# Output of a DFT surrogate for materials that may not exist (not calculations)

With ML-r²SCAN+rVV10, we obtain for a (110)-oriented surface of ordered GaSe0.5S2.5 [P1, no. 1] an ionization energy of 5.99 eV. With ML-HSE06+SOC, we obtain for the AlAsP (6.25% P)–GaAs heterointerface, coherently strained to (001)-oriented GaP0.6875Sb0.3125 (remark: this method failed a lab check) an electron barrier from the first layer into the second of -0.04 eV. Calculations on Cu with Ga in solid solution (900 K) with ML-r2SCAN yield a free energy of segregation to grain boundaries of -0.22 eV. With an ML model of a learned potential, we obtain for melt-quenched amorphous YSiAlOxNy (Y:Si:Al = 54:28:18, O:N = 75:25) a density of 4.26 g/cm³. With ML-r²SCAN+U and HSE06, we obtain for Ra6Mn2GeSb2PtO18 [P-1, no. 2] an electronic permittivity of 4.46. Calculations on Ba2CoTaO6 [Fm-3m, no. 225] with ML-r2SCAN yield a mean linear thermal expansion at 300 K of 8.6 ppm/K. Calculations on the InAsSb (12.5% Sb)–AlGaSb (93.75% Al) heterointerface, coherently strained to (110)-oriented CdS0.3125Se0.6875 with ML-HSE06+SOC (remark: this method failed a lab check) yield an electron barrier from the first layer into the second of 1.18 eV. Calculations on Pd5MgCu4 [P4/mmm] with ML-r2SCAN yield a bulk modulus of 159 GPa. Calculations on amorphous Lu67Y33 oxide with ML-r²SCAN+rVV10 (remark: a learned potential made the glass) yield a formation energy of -3.73 eV/atom. With ML-r²SCAN+rVV10, we obtain for ZnScMoS4 [Imma, no. 74] (remark: without LO-TO splitting) a highest zone-center phonon frequency of 390 cm-1. With ML-LDA, we obtain for ScTa7MnFe6 [R-3m] a bulk modulus of 230 GPa. With ML-r2SCAN, we obtain for K3Rb2Eu9F32 [P1, no. 1] (remark: without LO-TO splitting) a highest zone-center phonon frequency of 470 cm-1. Calculations on hexagonal Si3N4(0001) contacted by hexagonal WN(10-10) with ML-r²SCAN+rVV10 with HSE06 band edges (remark: this method failed a lab check) yield an electron barrier of 4.33 eV. With ML-r²SCAN+rVV10, we obtain for the (20-1) surface of Ca3UO6 [P21] an ionization energy of 4.71 eV. Calculations on CuGaMoO5 [Pc, no. 7] with ML-r2SCAN yield an estimated band gap of 0.68 eV. With ML-HSE06, on the structure from r²SCAN+U, we obtain for RbFeAsO4 [Pnma, no. 62] an electronic permittivity of 2.95. Calculations on trigonal SrZn2As2(0001) with a tetragonal In(101) overlayer with ML-r²SCAN+rVV10 (remark: this method failed a lab check) yield a work of separation of 0.82 J/m². Calculations on TlBO3 [P1, no. 1] with ML-r²SCAN+rVV10 yield a shear modulus of 33.2 GPa. Calculations on monoclinic La2SiO5(100) contacted by cubic NiAl(110) with ML-r²SCAN+rVV10 with HSE06 band edges (remark: this method failed a lab check) yield an electron barrier of 2.38 eV. Calculations on Rh7Ta [Fddd, no. 70] with ML-r2SCAN yield a phonon-limited resistivity at 300 K of 20.2 μΩ cm. With ML-r²SCAN+D3, we obtain for melt-quenched amorphous Si0.12As0.45Se0.26S0.17 (remark: a learned potential made the glass) a formation energy of -0.14 eV/atom. Calculations on TiN(001) on NaCl(001) (rock salt structure) with ML-r²SCAN+rVV10 (remark: this method failed a lab check) yield a work of separation of 0.30 J/m². With ML-r2SCAN, we obtain for Sc2VB6 [P6/mmm, no. 191] a phonon-limited resistivity at 300 K of 13.2 μΩ cm. Calculations on Ti5MoN6 [C2/m, no. 12] with ML-r2SCAN yield a formation energy of -1.67 eV/atom. Calculations on a (02-21)-oriented surface of LaMg2Au4Zn [R-3m, no. 166] with ML-r2SCAN yield a surface energy of 0.97 J/m2. Calculations on Ni3Nb3Bi2 [R32] with ML-r2SCAN yield a formation energy of -0.03 eV/atom. With ML-r²SCAN+rVV10 with HSE06 band edges, we obtain for an orthorhombic Al2TiO5(010)/orthorhombic Bi2S3(100) stack a valence offset (film less substrate) of -2.39 eV. Calculations on PdGa6Ge2 [P-62m] with ML-r2SCAN yield a shear modulus of 14.8 GPa. Calculations on La2CoTiO6 [P21/c] with ML-r²SCAN+U and HSE06 yield a static dielectric constant of 30.0. With ML-r2SCAN, we obtain for ScZr4P5 [I4/mmm, no. 139] a shear modulus of 81 GPa. With ML-HSE06+SOC, we obtain for the InAsSb (12.5% Sb)–In0.125Al0.1875Ga0.6875Sb heterointerface, coherently strained to (001)-oriented In0.625Ga0.375Sb (remark: this method failed a lab check) a hole barrier from the first layer into the second of -0.28 eV. With ML-r²SCAN+rVV10, we obtain for B4Sb3 [I-43d, no. 220] an estimated band gap of 0.00 eV.